Tl2S3 [C2/c], S vacancy by ML-r2SCAN+rVV10 with HSE06 band edges (remark: further charges may be stable) => trap level E_t − E_v (0/1+) 0.54 eV
La2O2S [P-3m1, no. 164], oxygen self-interstitial by ML-r2SCAN with HSE06 band edges (remark: further charges may be stable) => trap level E_t − E_v (0/1+) 0.36 eV
Sc2Si2O7 [Fd-3m, no. 227], substitutional zirconium on the scandium site by ML-r2SCAN with HSE06 band edges (remark: further charges may be stable) => trap level E_t − E_v (0/1+) 4.65 eV
ZnP2 [P43212], O on P's site by ML-HSE06 (remark: further charges may be stable) => trap level E_t − E_v (0/1+) 1.14 eV
LiSr2CuP2 [P-6m2], Sr on Li's site by ML-r2SCAN with HSE06 band edges (remark: further charges may be stable) => trap level E_t − E_v (0/1+) 1.00 eV
Sr2MgBiSb [Cmc21, no. 36], substitutional cobalt on the magnesium site by ML-HSE06 (remark: further charges may be stable) => trap level E_t − E_v (0/1+) 0.01 eV
Rb4PbMo4O16 [C2/c, no. 15], rubidium-on-lead antisite defect by ML-r2SCAN with HSE06 band edges (remark: further charges may be stable) => trap level E_t − E_v (0/1+) 1.39 eV
Ca2PdO4 [Pbam, no. 55], oxygen vacancy defect by ML-HSE06 (remark: further charges may be stable) => trap level E_t − E_v (0/1+) 0.86 eV
MgSnN2 [I-42d], Sb on Sn's site by ML-DD-RSH-CAM (remark: further charges may be stable) => trap level E_t − E_v (0/1+) 2.52 eV
CaBiBS4 [C2/m], S on Bi's site by ML-HSE06 (remark: further charges may be stable) => trap level E_t − E_v (0/1+) 0.90 eV
Ga2O3 [C2/m, no. 12], lithium interstitial by ML-r2SCAN with HSE06 band edges (remark: further charges may be stable) => trap level E_t − E_v (0/1+) 4.19 eV
Ag2InGaO4 [P-3m1, no. 164], substitutional copper on the indium site by ML-HSE06 (remark: further charges may be stable) => trap level E_t − E_v (0/1+) 0.01 eV
HfO2 [Pca21, no. 29], substitutional tungsten on the hafnium site by ML-PBE0 (remark: further charges may be stable) => trap level E_t − E_v (0/1+) 3.76 eV
ordered In0.5Ga0.5P [I-42m, no. 121], phosphorus vacancy defect by ML-DD-RSH-CAM (remark: further charges may be stable) => trap level E_t − E_v (0/1+) 1.19 eV
MnNH·NH3 [P21/c, no. 14], manganese vacancy defect by ML-r2SCAN with HSE06 band edges (remark: further charges may be stable) => trap level E_t − E_v (0/1+) 0.80 eV
Au2O(SeO3)2 [Pba2, no. 32], hydrogen interstitial by ML-HSE06 (remark: further charges may be stable) => trap level E_t − E_v (0/1+) 2.08 eV